{"compound": "AlNbO4", "space_group": "C2/m, no. 12", "system": "neutral O vacancy, oxygen chemical potential at its upper limit", "method": "ML-DFT (r2SCAN)", "ΔEf [eV]": 6.10}
{"compound": "a-SiPYOxNy (Si:P:Y = 70:20:10, O:N = 63:37)", "method": "ML-DFT (r2SCAN)", "remark": "a learned potential made the glass", "εs": 6.83}
{"compound": "Y6BePo5", "space_group": "C2/m, no. 12", "method": "ML-DFT (r2SCAN)", "intrinsic resistivity at 300 K [uOhm cm]": 54}
{"compound": "a-Zn0.47W0.34Ga0.19O1.775", "method": "ML-r²SCAN+rVV10", "remark": "a learned potential made the glass", "formation energy per atom [eV atom⁻¹]": -1.98}
{"compound": "a-SiTaBOxNy (Si:Ta:B = 65:19:16, O:N = 53:47)", "method": "ML-r²SCAN+rVV10", "remark": "a learned potential made the glass", "gravimetric density [g/cm³]": 4.04}
{"compound": "BaTiO3/La0.5Y0.5ScO3 on SrTiO3(001)", "method": "an ML model of a dielectric-dependent hybrid with spin–orbit coupling", "remark": "this method failed a lab check", "VBO (BaTiO3 − La0.5Y0.5ScO3) [eV]": 0.26}
{"compound": "a-Ti0.44Mg0.35Hf0.21O1.65", "method": "ML-DFT (r2SCAN)", "remark": "a learned potential made the glass", "εs": 20.2}
{"compound": "Pd(111)/NaF(001) interface", "method": "ML-r²SCAN+rVV10 with HSE06 band edges", "Schottky barrier to the conduction band [eV]": 4.70}
{"compound": "Zr3Si(100)/AlN(0001)A, fit 3", "method": "ML-r²SCAN+rVV10 with HSE06 band edges", "remark": "this method failed a lab check", "Schottky barrier to the conduction band [eV]": 2.47}
{"compound": "Ru(0001) on CaMoO4(001) (scheelite structure)", "method": "ML-r²SCAN+rVV10 with HSE06 band edges", "Schottky barrier to the conduction band [eV]": 0.82}
{"compound": "CsAlSi3P4", "space_group": "P2_1/m, no. 11", "system": "(101) surface", "method": "ML-DFT (r2SCAN)", "surface energy [J/m2]": 0.48}
{"compound": "Rh2TeSeBr2", "space_group": "Cm, no. 8", "method": "ML-r²SCAN+rVV10", "estimated energy band gap [eV]": 0.83}